Surrogate-model predictions for real and hypothetical materials (not simulated directly)

crystal; symmetry; case; functional; remark; result
Lu₂Te₃; Pnma, #62; (001) face; ML-DFT (r2SCAN); -; surface formation energy 0.48 J/m²
amorphous Si₀.₅₅La₀.₄₅O₀.₉₄N₀.₅₅; -; -; ML-r²SCAN with HSE06's shift; "a learned potential made the glass; this method failed a lab check"; estimated Tauc optical gap 4.26 eV
Mn₄GaB; Immm, #71; -; ML-DFT (r2SCAN); -; formation energy -0.17 eV/atom
LiZr₂N₃; P6₃/mmc, #194; -; ML-DFT (r2SCAN); -; estimated band gap E_g 1.61 eV
Ca2MgH4F2; I4/mmm; -; ML-DFT (r2SCAN); -; r2SCAN high-frequency relative permittivity 3.32
TiAg2Al2; Cmmm; -; ML-revTPSS; -; formation energy -0.18 eV/atom
Ti₂VAu; P4/mmm, #123; -; ML-DFT (r2SCAN); -; Drude plasma frequency 3.52 eV
Pb₇Cr₈PoO₃₂; P1, #1; -; ML-r²SCAN+rVV10; -; average linear thermal expansion coefficient at 300 K 11.4 ppm/°C